Estimates, from a fitted model

Columns: ML-estimated band gap [eV]; ML-estimated Debye temperature Θ_D [kelvin]
LiInS₀.₈O₁.₂ 3.3 350
Y0.3Al0.7N [P63mc] 4.1 650
CaCd1.8Fe0.2P2 1.4 290
Ca₃BiP₃O₁₂ 4.1 440
thulium zinc sulfide (TmZnS₃) 2.7 290
Sr0.94Ca0.06B2S4 [Cccm] 3.8 320
niobium tantalum tin oxide (Nb₁.₉₄Ta₀.₀₆SnO₆) 2.4 390
Eu3Rb3Si2Ag17Se17 1.5 160
B₀.₉In₀.₁As [F-43m, no. 216] 1.7 550
potassium sodium sulfide (K₁.₅₅Na₀.₄₅S) 2.7 270
Cu2W3O8 1.0 380
HfRb2Mo3O12 3.5 250
Ge2Os 0.38 380
KAl0.25Ga0.75O2 [I4/mcm] 5.0 400
Sr2TaBO6 4.4 400
CeFe2O4 [R-3m] 0.9 420
Ba0.21Sr0.79ZnAsF 1.5 310
Cr2MgSe4 1.4 270
LiBiSe2 0.21 200
NaTa₂CoN₂O₇ 2.4 380
Tl₂Sn(AuS₂)₂ 2.0 130
HoFe0.4Cr0.6O3 2.0 480
Cd₄Si₀.₁₅Ge₀.₈₅S₆ 2.6 230
Na₂Sn(GeS₃)₂ 2.4 220